Surrogate-model predictions for known or invented materials (not simulated directly).

With ML-r²SCAN with hybrid band edges, we obtain for amorphous Hf0.7In0.3O1.59N0.18 on monolayer MoTe2 (remark: a learned potential made the glass; this method failed a lab check) a conduction band discontinuity (Hf0.7In0.3O1.59N0.18 minus MoTe2) of 0.90 eV. Calculations on amorphous Nb0.9Sn0.1O2.45/4H-SiC with ML-r²SCAN with hybrid band edges (remark: a learned potential made the glass; this method failed a lab check) yield a conduction band discontinuity (Nb0.9Sn0.1O2.45 minus 4H-SiC) of -0.16 eV. Calculations on amorphous Si0.7Sn0.3O2/silicon with ML-r²SCAN with hybrid band edges (remark: a learned potential made the glass; this method failed a lab check) yield a conduction band discontinuity (Si0.7Sn0.3O2 minus Si) of 0.90 eV. Calculations on amorphous Hf0.8Al0.2O1.9/InGaP2 with ML-r²SCAN with hybrid band edges (remark: a learned potential made the glass; this method failed a lab check) yield a conduction band discontinuity (Hf0.8Al0.2O1.9 minus InGaP2) of 2.13 eV.